Ca6CoSn15Ir10Pt2 (space group Amm2) was studied in ML-r2SCAN, where its ω_p equals 2.93 eV.
Within ML-r2SCAN, Zr2TaFe (space group P4mm) is found to have an ω_p of 3.98 eV.
Zr2BCl2 (space group R-3m) was studied in ML-r2SCAN, where its ω_p equals 3.05 eV.
Within ML-r2SCAN, YVCo3 intermetallic (space group R-3m) is found to have an ω_p of 2.27 eV.
Within ML-r2SCAN, Ti2TaN2 (space group R-3m) is found to have an ω_p of 5.11 eV.
Within ML-r2SCAN, Cs3Zn4Sn4Rh6 intermetallic (space group P321) is found to have an ω_p of 2.68 eV.
Within ML-r2SCAN, SeIn3 (space group Pm-3m) is found to have an ω_p of 6.59 eV.
Within ML-r2SCAN, gadolinium zirconium phosphide (Gd2ZrP3) (space group I4/mmm) is found to have an ω_p of 3.96 eV.